- cubic ordered Ba0.5Sr0.5TiO3 [Fm-3m, no. 225], (311) face: ML-r2SCAN meta-GGA surface energy γ 1.17 J m⁻²